Estimated by a model fitted to DFT

compound & symmetry & case & method & remark & result \\
\hline
beta-silicon carbide & - & ruthenium replacing silicon neighboring the hydrogen interstitial & ML-predicted hybrid DFT (HSE06) & shallow levels aren't counted & E(+3/+2) - E$_{VBM}$ 0.24 eV \\
HfO2 & Pca21 & Na on Hf's site next to Ti on Hf's site & ML-hybrid DFT (HSE06) & shallow levels aren't counted & E(-4/-5) - E$_{VBM}$ 5.76 eV \\
GaN (gallium(III) nitride) & - & hafnium replacing gallium neighboring oxygen replacing nitrogen & ML-hybrid DFT (HSE06) & shallow levels aren't counted & E(+2/0) - E$_{VBM}$ 3.06 eV \\
cubic C (carbon) & Fd-3m & substitutional nitrogen dopant neighboring a substitutional oxygen dopant & ML-hybrid DFT (HSE06) & shallow levels aren't counted & E(+1/0) - E$_{VBM}$ 2.21 eV \\
wurtzite AlN & P63mc & Nb on Al's site next to a vacancy of Al & estimated hybrid DFT (HSE06) & shallow levels aren't counted & E(0/-1) - E$_{VBM}$ 1.98 eV \\
h-boron nitride & P6$_3$/mmc & arsenic replacing nitrogen neighboring the nitrogen self-interstitial & ML-hybrid DFT (HSE06) & shallow levels aren't counted & E(+3/+2) - E$_{VBM}$ 0.08 eV \\
α-Al2O3 & R-3c & Zr on Al's site next to interstitial F & surrogate hybrid DFT (HSE06) & shallow levels aren't counted & E(-1/-2) - E$_{VBM}$ 7.71 eV \\
2H-tungsten diselenide & - & magnesium replacing tungsten neighboring antimony replacing tungsten & ML-hybrid DFT (HSE06) & shallow levels aren't counted & E(-2/-3) - E$_{VBM}$ 1.22 eV \\
monoclinic ordered Hf$_{0.5}$Zr$_{0.5}$O$_2$ & Pc & rhenium replacing hafnium neighboring the fluorine interstitial, compositionally ordered alloy & ML-estimated hybrid DFT (HSE06) & shallow levels aren't counted & E(-1/-2) - E$_{VBM}$ 4.67 eV \\
bixbyite yttrium(III) oxide & - & carbon replacing oxygen neighboring hafnium replacing yttrium & ML-predicted hybrid DFT (HSE06) & shallow levels aren't counted & E(0/-1) - E$_{VBM}$ 3.41 eV \\
monoclinic ZrO2 & P21/c & F on O's site next to Se on O's site & ML-predicted hybrid DFT (HSE06) & shallow levels aren't counted & E(+1/0) - E$_{VBM}$ 4.95 eV \\
zircon (ZrSiO$_4$) & - & tungsten replacing silicon neighboring the nitrogen interstitial & surrogate hybrid DFT (HSE06) & shallow levels aren't counted & E(+2/+1) - E$_{VBM}$ 1.59 eV \\
rutile titania & P4$_2$/mnm & aluminum replacing titanium neighboring the iron interstitial & ML-hybrid DFT (HSE06) & shallow levels aren't counted & E(0/-1) - E$_{VBM}$ 3.24 eV \\
monoclinic InGaZnO$_4$ (IGZO) & P2/m & beryllium replacing zinc neighboring lanthanum replacing indium, compositionally ordered alloy & ML-estimated hybrid DFT (HSE06) & shallow levels aren't counted & E(+1/0) - E$_{VBM}$ 0.42 eV \\
2H-molybdenum(IV) sulfide & P6$_3$/mmc & selenium replacing sulfur neighboring the chromium interstitial & estimated hybrid DFT (HSE06) & shallow levels aren't counted & E(+2/+1) - E$_{VBM}$ 0.73 eV \\
β-Ga2O3 & C2/m & C on O's site next to interstitial N & surrogate hybrid DFT (HSE06) & shallow levels aren't counted & E(+4/+3) - E$_{VBM}$ 1.02 eV \\